{"formula": "In0.5Al0.5As0.4375Sb0.5625/InAs on AlSb(001)", "xc": "ML-HSE06 + spin-orbit coupling", "remark": "this method failed a lab check", "valence band offset of the first layer with respect to the second layer [eV]": 0.13}
{"formula": "In0.1875Al0.6875Ga0.125N/AlN heterostructure (substrate: InP(0001))", "xc": "ML-HSE06 + spin-orbit coupling", "remark": "this method failed a lab check", "valence band offset of the first layer with respect to the second layer [eV]": 0.23}
{"formula": "Zn0.4375Cd0.5625Se/Cd0.6875Mg0.3125S0.625Se0.375 heterostructure (substrate: InP(001))", "xc": "ML-HSE06 + spin-orbit coupling", "remark": "this method failed a lab check", "valence band offset of the first layer with respect to the second layer [eV]": 0.52}
{"formula": "In0.25Ga0.75As0.0625P0.9375/Al0.9375Ga0.0625As0.8125P0.1875 heterostructure (substrate: GaAs(001))", "xc": "ML-HSE06 + spin-orbit coupling", "remark": "this method failed a lab check", "valence band offset of the first layer with respect to the second layer [eV]": 0.24}
{"formula": "AlP0.625Sb0.375/In0.625Ga0.375As heterostructure (substrate: In0.25Al0.75As(001))", "xc": "ML-HSE06 + spin-orbit coupling", "remark": "this method failed a lab check", "valence band offset of the first layer with respect to the second layer [eV]": -0.26}
{"formula": "Al0.25Ga0.75As0.6875P0.3125/InP heterostructure (substrate: InP0.875Sb0.125(001))", "xc": "ML-HSE06 + spin-orbit coupling", "remark": "this method failed a lab check", "valence band offset of the first layer with respect to the second layer [eV]": 0.45}
{"formula": "ZnO/Al0.25Ga0.75N on GaN(10−10)", "xc": "ML-HSE06 + spin-orbit coupling", "remark": "this method failed a lab check", "valence band offset of the first layer with respect to the second layer [eV]": 0.22}
{"formula": "Zn0.25Mg0.75S/GaAs0.875P0.125 heterostructure (substrate: Hg0.25Mg0.75S(110))", "xc": "ML-HSE06 + spin-orbit coupling", "remark": "this method failed a lab check", "valence band offset of the first layer with respect to the second layer [eV]": -2.17}
{"formula": "Si0.71875Ge0.28125/Ge on Ge(110)", "xc": "ML-HSE06 + spin-orbit coupling", "remark": "this method failed a lab check", "valence band offset of the first layer with respect to the second layer [eV]": -0.43}
{"formula": "Si/In0.5Al0.25Ga0.25As heterostructure (substrate: InP(001))", "xc": "ML-HSE06 + spin-orbit coupling", "remark": "this method failed a lab check", "valence band offset of the first layer with respect to the second layer [eV]": 0.18}
{"formula": "Hg0.3125Mg0.6875S/In0.875Ga0.125As0.8125P0.1875 heterostructure (substrate: GaAs(001))", "xc": "ML-HSE06 + spin-orbit coupling", "remark": "this method failed a lab check", "valence band offset of the first layer with respect to the second layer [eV]": -1.74}
{"formula": "Al0.0625Ga0.9375Sb/Al0.1875Ga0.8125Sb heterostructure (substrate: GaSb(110))", "xc": "ML-HSE06 + spin-orbit coupling", "remark": "this method failed a lab check", "valence band offset of the first layer with respect to the second layer [eV]": 0.06}
{"formula": "In0.5625Al0.25Ga0.1875As/InP heterostructure (substrate: GaAs(001))", "xc": "ML-HSE06 + spin-orbit coupling", "remark": "this method failed a lab check", "valence band offset of the first layer with respect to the second layer [eV]": 0.36}
{"formula": "CdSe/CdS0.0625Se0.9375 heterostructure (substrate: CdSe(001))", "xc": "ML-HSE06 + spin-orbit coupling", "remark": "this method failed a lab check", "valence band offset of the first layer with respect to the second layer [eV]": 0.02}
{"formula": "Al0.75Ga0.25As/In0.5Ga0.5P heterostructure (substrate: InP(110))", "xc": "ML-HSE06 + spin-orbit coupling", "remark": "this method failed a lab check", "valence band offset of the first layer with respect to the second layer [eV]": 0.04}
{"formula": "Zn0.625Mg0.375S0.9375Te0.0625/InP heterostructure (substrate: GaAs(001))", "xc": "ML-HSE06 + spin-orbit coupling", "remark": "this method failed a lab check", "valence band offset of the first layer with respect to the second layer [eV]": -0.98}
{"formula": "In0.625Al0.375As0.75Sb0.25/Zn0.4375Cd0.5625S0.6875Te0.3125 heterostructure (substrate: InP(001))", "xc": "ML-HSE06 + spin-orbit coupling", "remark": "this method failed a lab check", "valence band offset of the first layer with respect to the second layer [eV]": 0.78}
{"formula": "In0.5625Ga0.4375As/Al0.4375Ga0.5625As0.5Sb0.5 on InAs(001)", "xc": "ML-HSE06 + spin-orbit coupling", "remark": "this method failed a lab check", "valence band offset of the first layer with respect to the second layer [eV]": -0.11}
{"formula": "Ge0.875Sn0.125/Al0.3125Ga0.6875As on Ge(110)", "xc": "ML-HSE06 + spin-orbit coupling", "remark": "this method failed a lab check", "valence band offset of the first layer with respect to the second layer [eV]": 1.06}
{"formula": "Al0.125Ga0.875As/InP heterostructure (substrate: In0.125Al0.875Sb(001))", "xc": "ML-HSE06 + spin-orbit coupling", "remark": "this method failed a lab check", "valence band offset of the first layer with respect to the second layer [eV]": 0.49}
{"formula": "Al0.25Ga0.75As0.4375P0.5625/GaAs0.375P0.625 heterostructure (substrate: InP(001))", "xc": "ML-HSE06 + spin-orbit coupling", "remark": "this method failed a lab check", "valence band offset of the first layer with respect to the second layer [eV]": -0.13}
{"formula": "Al0.625Ga0.375P/AlAs0.5625P0.4375 heterostructure (substrate: GaAs(001))", "xc": "ML-HSE06 + spin-orbit coupling", "remark": "this method failed a lab check", "valence band offset of the first layer with respect to the second layer [eV]": 0.04}
{"formula": "Al0.8125Ga0.1875Sb/AlAs0.125Sb0.875 heterostructure (substrate: Al0.9375Ga0.0625Sb(001))", "xc": "ML-HSE06 + spin-orbit coupling", "remark": "this method failed a lab check", "valence band offset of the first layer with respect to the second layer [eV]": 0.11}
{"formula": "In0.4375Al0.5625As/In0.9375Al0.0625P heterostructure (substrate: ZnTe(001))", "xc": "ML-HSE06 + spin-orbit coupling", "remark": "this method failed a lab check", "valence band offset of the first layer with respect to the second layer [eV]": 0.14}